Estimated by a model fitted to DFT

At the surrogate r2SCAN+rVV10 level, Pm-3m HfIr3(100) on R-3m NaInS2(10-14) (remark: this method failed a lab check: work of separation) shows a W_sep of 2.05 J/m².
At the surrogate r2SCAN+rVV10 level, the Cr3Si(110)/HfMo2(110) interface shows a W_sep of 5.51 J/m².
According to surrogate r2SCAN+rVV10, the FePt(001)/K(110) interface has a W_sep of 1.33 J/m².
According to surrogate r2SCAN+rVV10, the CuGaSe2(101)/KI(110) interface has a W_sep of 0.33 J/m².
At the surrogate r2SCAN+rVV10 level, the Mo3Ge(110)/Pd(110) interface shows a W_sep of 5.53 J/m².
At the surrogate r2SCAN+rVV10 level, the Mg3Nb6O11(11-20)/InP(110) interface shows a W_sep of 1.49 J/m².
At the surrogate r2SCAN+rVV10 level, the ScS(100)/BaSiN2(010) interface (remark: this method failed a lab check: work of separation) shows a W_sep of 0.34 J/m².
At the surrogate r2SCAN+rVV10 level, the Y(0001)/KMgF3(110) interface (remark: this method failed a lab check: a work of adhesion's change between two substrates) shows a W_sep of 0.9 J/m².
At the surrogate r2SCAN+rVV10 level, Pm-3m BaZrO3(100) on R-3m KSmS2(10-14) shows a W_sep of 1.37 J/m².
At the surrogate r2SCAN+rVV10 level, the RuP2(010)/Ba2MgWO6(111) interface shows a W_sep of 0.66 J/m².
At the surrogate r2SCAN+rVV10 level, the NdSe(100)/YF3(010) interface (remark: this method failed a lab check: work of separation) shows a W_sep of 0.66 J/m².
According to surrogate r2SCAN+rVV10, P6/mmm FeSn(10-10) on Im-3m Na(100) has a W_sep of 1.21 J/m².
At the surrogate r2SCAN+rVV10 level, the CuAl(001)/InP(100) interface (remark: this method failed a lab check: work of separation) shows a W_sep of 2.3 J/m².
At the surrogate r2SCAN+rVV10 level, the Ge(100)/As2S3(010) interface shows a W_sep of 0.56 J/m².
According to surrogate r2SCAN+rVV10, the CaF2(111)/AgTcO4(101) interface has a W_sep of 0.51 J/m².
According to surrogate r2SCAN+rVV10, the W2C(101)/ThCu2P2(0001) interface (remark: this method failed a lab check: work of separation) has a W_sep of 2.92 J/m².